Q: What does ML-r²SCAN shifted to the HSE06 gap give for Rb6SrF8 (Fm-3m)?
A: The 589 nm absorption coefficient due to k-conserving transitions is 0.0 per μm.

Task: estimate the ML-r²SCAN shifted to the HSE06 gap result for Li4NbAlZnF13 (P1).
Answer: 589 nm absorption coefficient due to k-conserving transitions 0.0 per μm

Q: What does ML-r²SCAN shifted to the HSE06 gap give for VSb4F13 (I-4)?
A: The 589 nm absorption coefficient due to k-conserving transitions is 0.0 per μm.

Task: estimate the ML-r²SCAN shifted to the HSE06 gap result for CaTiN2 (P63/mmc).
Answer: 589 nm absorption coefficient due to k-conserving transitions 7.8 per μm

Task: estimate the ML-r²SCAN+rVV10 shifted to the HSE06 gap result for C13Na9CoNO5 (Imma).
Answer: 589 nm absorption coefficient due to k-conserving transitions 0.0 per μm

Q: What does ML-r²SCAN+rVV10 shifted to the HSE06 gap give for MgCaPBr (R3m)?
A: The 589 nm absorption coefficient due to k-conserving transitions is 0.0 per μm.

Q: What does ML-r²SCAN+rVV10 shifted to the HSE06 gap give for KPuSb3I6Cl8 (C2/c)?
A: The 589 nm absorption coefficient due to k-conserving transitions is 4.6 per μm.

Task: estimate the ML-r²SCAN+U shifted to the HSE06 gap result for Ti3V2Te(AsSe4)6 (R3).
Answer: 589 nm absorption coefficient due to k-conserving transitions 18.6 per μm

Task: estimate the ML-r²SCAN shifted to the HSE06 gap result for SrSB12 (Fm-3m).
Answer: 589 nm absorption coefficient due to k-conserving transitions 0.0 per μm

Task: estimate the ML-r²SCAN shifted to the HSE06 gap result for Tl2GeO5 (Pnma).
Answer: 589 nm absorption coefficient due to k-conserving transitions 2.6 per μm

Task: estimate the ML-r²SCAN+U shifted to the HSE06 gap result for CsCuO2 (R-3).
Answer: 589 nm absorption coefficient due to k-conserving transitions 0.0 per μm

Q: What does ML-r²SCAN+rVV10 shifted to the HSE06 gap give for Tl3DyI6 (P21/c)?
A: The 589 nm absorption coefficient due to k-conserving transitions is 0.0 per μm.